Estimates from a network trained on simulations (not first-principles results):

Sc12Sn3Pd13 in R3m; ML-r2SCAN meta-GGA; ħω_p: 2.7 eV
LiGaO2 in I-42d, O on Ga's site; ML-r²SCAN with HSE06 band edges (remark: further charges may be stable); acceptor ionization energy (0/−1): 3.0 eV
GaSe in P-6m2, Cl on Se's site; ML-r²SCAN+rVV10 with HSE06 band edges (remark: further charges may be stable); (+1/0) defect level above the top of the valence band: 1.1 eV
KTaO3–SrSnO3 heterointerface, coherently strained to (001)-oriented La0.5Bi0.5ScO3; an ML model of a dielectric-dependent hybrid+SOC (remark: this method failed a lab check); conduction band discontinuity ΔE_c (positive if higher in SrSnO3): 0.2 eV
barium yttrium silver selenide BaYAgSe3 in #124, iodine incorporated on the selenium sublattice (I_Se); ML-HSE06 hybrid DFT (remark: further charges may be stable); acceptor ionization energy (0/−1): 2.1 eV
Si in Fd-3m, Pt on Si's site; ML-DD-RSH-CAM (remark: further charges may be stable); (+1/0) defect level above the top of the valence band: 0.3 eV
yttrium scandium nickel oxide Y3ScNi4O10 in #2; ML-r²SCAN+U; conduction-band effective mass: 4 m_e
MgAl2CdIn2Si2P8 in Cm, at 300 K; ML-r²SCAN+rVV10; lattice thermal conductivity κ_pure of isotopically pure material: 16 W m⁻¹ K⁻¹
CsSrPO4 in #11; ML-r²SCAN+U; shear modulus: 14 GPa
titanium lead boride TiPbB in #65, neutral vacancy on the lead sublattice (V_Pb), under lead-rich conditions; ML-r2SCAN meta-GGA; defect formation enthalpy ΔH_f: 0.7 eV
Al2CS in #115, interstitial hydrogen (H_i); ML-DD-RSH-CAM (remark: further charges may be stable); (+1/0) defect level above the top of the valence band: 1.3 eV
BaTm2Se4 in Pnma; ML-r²SCAN+rVV10; hole effective mass: 0.7 m_e
Y2SI2O4 in #9; ML-HSE06 hybrid DFT; predicted energy gap: 3.4 eV
I41/amd YSi2(001) on C2/m Ga4GeO8(001), fit 2; ML-r²SCAN+rVV10 with HSE06 band edges (remark: this method failed a lab check); n-SBH: 0.3 eV
C15H20N2O2 in #5; ML-r²SCAN+rVV10; hole effective mass: 10 m_e
chalcopyrite CaGeN2 (001)/trigonal CaZn2As2 (0001) heterointerface; ML-r²SCAN+rVV10 with HSE06 band edges; valence band discontinuity ΔE_v (positive if higher in CaGeN2): -1.4 eV
LaPO4 (010) with a Na (110) overlayer; ML-r²SCAN+rVV10 with HSE06 band edges; n-SBH: 1.9 eV
intermetallic LiRh2 in #71, neutral vacancy on the rhodium sublattice (V_Rh), under rhodium-rich conditions; ML-r2SCAN meta-GGA; defect formation enthalpy ΔH_f: 1.4 eV
amorphous Zr79Ta21 oxide; ML-r²SCAN with HSE06's shift (remark: a learned potential made the glass; this method failed a lab check); predicted Tauc optical gap: 4.9 eV
cubic AlAs (111)B/rhombohedral Ga3PO7 (11-20) heterointerface; ML-r²SCAN+rVV10 with HSE06 band edges; valence band discontinuity ΔE_v (positive if higher in AlAs): 3.1 eV
(Al2O3)0.362(SiO2)0.462(B2O3)0.177 glass; ML-r²SCAN+rVV10 (remark: a learned potential made the glass); formation energy: -2.9 eV atom⁻¹
titanium tungsten oxide Ti2WO6 in #10, (001) surface plane; ML-r²SCAN+U; specific surface energy: 1.1 J/m2
ordered AgMg0.125Zn1.875GaS4 in #82; ML-r²SCAN+rVV10; ΔE_f: -0.8 eV atom⁻¹
Amm2 La4O4Se3(100) on P-3m1 HfS2(0001); ML-r²SCAN+rVV10 with HSE06 band edges; valence band discontinuity ΔE_v (positive if higher in La4O4Se3): 1.2 eV